Machine-learning estimates, not calculations

| Formula | Theory | Remark | Interfacial work of separation [J/m2] |
|---|---|---|---|
| Ti(10-10) (P6_3/mmc) deposited on Ti2GaN(10-10) (P6_3/mmc) | ML-estimated r²SCAN+rVV10 | - | 3.19 |
| R-3m Bi2Te3(0001) on R-3m KErS2(10-14) | ML-estimated r²SCAN+rVV10 | - | 0.31 |
| Pt(100) (Fm-3m) deposited on Zr2InN(0001) (P6_3/mmc) | ML-estimated r²SCAN+rVV10 | - | 6.62 |
| CaZrO3(100) (Pnma) deposited on Bi2GeO5(100) (Cmc2_1) | ML-estimated r²SCAN+rVV10 | - | 2 |
| NbP(001) (I4_1md) deposited on Pd2Si(10-10) (P-62m) | ML-estimated r²SCAN+rVV10 | - | 4.36 |
| Th(100) (Fm-3m) deposited on HfSiS(001) (P4/nmm) | ML-estimated r²SCAN+rVV10 | - | 1.97 |
| Re(0001)/TiSi(210) | ML-estimated r²SCAN+rVV10 | this method has passed no lab check, and failed one on pairs that react | 4.23 |
| Ac(111) (Fm-3m) deposited on Cu3Al(100) (Pmmn) | ML-estimated r²SCAN+rVV10 | - | 2.51 |